Surrogate-model predictions (not simulated directly):

We ran ML-r²SCAN+rVV10 on a neutral missing tellurium atom in Al1 Au1 Te2 [Ibam] (Te-rich growth conditions) and found that its defect formation energy is 2.35 eV. When Au (001) in contact with GaN (112̄0) is calculated with ML-r²SCAN+rVV10 (remark: this method failed a lab check), the work of separation is 1.45 J/m². We ran ML-r²SCAN+rVV10 on Al2 Ba3 S6 Se6 [P1̄] (remark: without LO-TO splitting) and found that its top optical phonon is 522 cm⁻¹. We ran ML-HSE06 on Am1 Bi1 Ca2 Ce1 Np1 O12 [C2/c] and found that its estimated band gap is 2.10 eV. We ran ML-r²SCAN+D3 on a-As₂₈Sb₇Se₄₉Te₁₆ (remark: a learned potential made the glass) and found that its estimated gap without tail states is 1.39 eV. We ran ML-r²SCAN+rVV10 on Ba2 Cd1 Sn2 [Cmc2₁] and found that its shear modulus is 20.6 GPa. We ran ML-r2SCAN on Zr as a dilute alloying solute in Ta [Im3̄m] and found that its heat of solution from its element is 0.67 eV. When Nb8 O32 Pr7 Sc1 [C2] is calculated with ML-HSE06 (remark: 4f levels left out), the estimated band gap is 5.31 eV. We ran ML-r²SCAN+rVV10 on Au (111) in contact with TiSi (210) (remark: this method failed a lab check) and found that its work of separation is 2.51 J/m². We ran ML-r2SCAN on Ca3 P6 U1 Y2 [C2/m] and found that its hole mass is 1.34 m_e. When Cd2 K2 O13 Pr2 Sb6 [P1̄] is calculated with ML-r2SCAN, the hole mass is 2.06 m_e. We ran ML-r²SCAN+rVV10 on amorphous 55.9SnO2·32.4HfO2·11.7In2O3 (remark: a learned potential made the glass) and found that its density is 7.47 g/cm³. When a-SiScYOxNy (Si:Sc:Y = 50:31:19, O:N = 80:20) is calculated with an ML model of a learned potential, the density is 3.50 g/cm³. When the Sn (101)–MoTe₂ monolayer interface is calculated with ML-r²SCAN+rVV10, the unrelaxed work of separation is 0.40 J/m². When pentahydrite (MgSO₄·5H₂O) is calculated with ML-r²SCAN+rVV10, the estimated band gap is 5.98 eV. We ran ML-r2SCAN on the (100) facet of Ge2 Ir1 Rh1 Y1 [P4/nmm] and found that its work function is 4.29 eV. We ran ML-r²SCAN+rVV10 on Si1 Te2 Y3 [C2/c] and found that its shear modulus is 42.1 GPa. When LaY2Ag3 [P4/mmm] is calculated with ML-r2SCAN, the bulk modulus is 65 GPa. When a neutral Cu vacancy in Pd5Cu2Ag5 [C2/m] (Cu-rich) is calculated with ML-r2SCAN, the defect formation energy is 1.08 eV. We ran ML-r2SCAN on La3 N2 Si1 [P6₃/mmc] and found that its bulk modulus is 88 GPa. When Hg6SO6F6 [R-3] is calculated with ML-HSE06, the estimated band gap is 1.75 eV. When the (111) facet of Cr2 S1 [Fd3̄m] is calculated with ML-r2SCAN, the work function is 4.69 eV. We ran ML-LDA on Si5 Ti4 V2 [I4̄m2] and found that its bulk modulus is 177 GPa. When Gd1 S4 Si1 Tl1 [P2₁] is calculated with ML-HSE06, the estimated band gap is 3.38 eV. We ran ML-HSE06, on the structure from r²SCAN+U on Ba1 Cr1 O4 [Cm] and found that its electronic permittivity is 3.17. We ran ML-r²SCAN+rVV10 on the (101̄0) facet of Al1 C1 Dy1 O1 [P6₃mc] (remark: 4f levels left out) and found that its ionization potential is 3.91 eV. When LaNd3Al4Ge4O20 [P1] is calculated with ML-r2SCAN, the mean electron mass is 0.48 electron masses. We ran ML-r2SCAN on Ti2Sn4Ga3 [P2] and found that its estimated band gap is 0.00 eV. We ran ML-r²SCAN+rVV10 on Cl12 Cs4 Rh1 Sb1 [P4/mmm] and found that its mean electron mass is 1.40 electron masses. When chlorine in gold at 550 K is calculated with ML-r2SCAN, the free energy of segregation to grain boundaries is -0.54 eV. When C4 O4 Ru1 [Ibam] is calculated with ML-r²SCAN and r²SCAN+rVV10, the electronic permittivity is 3.85. We ran ML-r2SCAN on amorphous Zn73Ti19W8 oxide (remark: a learned potential made the glass) and found that its static dielectric constant is 16.9.